Calculated results with some random noise added

Q: What does approximate r2SCAN give for the +4 state of diffusing Zr interstitials in rock-salt MgO (remark: 1 of the search's elastic bands or relaxations gave no result, which could hide a lower path; r2SCAN's barrier changed by -0.43 eV from the smaller supercell to the larger, so it may not be converged in the cell's size)?
A: The hopping barrier for long-range diffusion (in all three dimensions) is 4.31 eV.